compound; space group; case; theory; remark; transition level above valence band (0/-1) [eV]
Cs2KLuSb2; Ibam; V_Sb; ML-DD-RSH-CAM; further charges may be stable; 2.4
alarsite (aluminum arsenate); -; Cu_Al; ML-r2SCAN with HSE06 band edges; further charges may be stable; 3.5
Mg15Mn2Zn3Te20; Cm; Te_Zn; ML-HSE06; further charges may be stable; 1.7
MgAl2SnAs4; I-42m; C_As; ML-DD-RSH-CAM; further charges may be stable; 0.1
BeSi4S9; P42/mnm; N_S; ML-r2SCAN+rVV10 with HSE06 band edges; further charges may be stable; 1.1
Ba3Sr3Sb2N2; P63/mmc; C_N; ML-r2SCAN+rVV10 with HSE06 band edges; further charges may be stable; 0.8
α-magnesium antimonide; -; Li_Mg; ML-r2SCAN+rVV10 with HSE06 band edges; further charges may be stable; 0.0
Ca2PtSnO6; P21/c; N on O's site; ML-DD-RSH-CAM; further charges may be stable; 2.6
K2HgTe2; I-42d; K_Hg; ML-DD-RSH-CAM; further charges may be stable; 0.4
AgCuInGaTe4; I-4; Mg on Ga's site; ML-r2SCAN+rVV10 with HSE06 band edges; further charges may be stable; 0.0
hafnium diselenide; P-3m1; Al_Hf; ML-r2SCAN+rVV10 with HSE06 band edges; further charges may be stable; 0.0
InBP2; P-4m2; V_P; ML-r2SCAN with HSE06 band edges; further charges may be stable; 0.8
half-Heusler YNiSb; -; V_Ni; ML-HSE06; further charges may be stable; 0.1
BaAl4O7; Pnma; K on Ba's site; ML-r2SCAN with HSE06 band edges; further charges may be stable; 1.6
KBaYSi2O7; P21/c; Al_Si; ML-DD-RSH-CAM; further charges may be stable; 2.5
Zr2Ti3Pt4S18; R3c; Sm substituting for Pt; ML-r2SCAN+rVV10 with HSE06 band edges; "further charges may be stable; 4f levels left out"; 0.2